About these data: all values are estimated by a machine-learned model of the named method and are neither calculated nor measured. Some random noise has been added.

For Ga at a site normally held by Si immediately neighbouring one Pt atom in an interstitial position in Si (Fd-3m), the association energy (energy released on pairing, with all species neutral) at the estimated HSE06 level of theory is about 1.6 eV.
Within estimated HSE06, the binding energy (cost of moving the two defects far apart, all species neutral) for the B_i defect paired with the Ni_i defect at nearest-neighbour distance in zinc-blende GaSb comes to 1.8 eV.
Result for Cu(111) on Zr-ended aluminium diboride-type ZrB2(0001) with 1.3e15 Cl atoms per square centimetre between them (remark: not checked against measurements), estimated r2SCAN level, relaxed adhesion energy (work per area to split the interface, minimized over which surface keeps the impurity): about 0.2 J/m².
The estimated HSE06 functional places the pairing energy (isolated neutral defects minus neutral pair, positive if bound) for a defect pair in SnO2 with interstitial Nb next to the Cl-on-O substitution at -0.5 eV.
The neutral-pair binding energy (positive when the pair is more stable than its separate neutral parts) that estimated HSE06 assigns to the Sb-on-F substitution immediately neighbouring a vacancy left by a missing F atom in CaF2 is 3.2 eV.
The estimated HSE06 functional places the pair dissociation energy (energy needed to split the neutral pair into isolated neutral defects) for anatase TiO2 with Mo occupying one Ti site sitting right next to Li at a site normally held by Ti at 2.49 eV.
